{"formula": "SrZn2P2(0001)/Sr3Ti2O7(001)", "xc": "ML-r2SCAN+rVV10 with HSE06 band edges", "valence band discontinuity ΔE_v (positive if higher in SrZn2P2) [eV]": 2.59}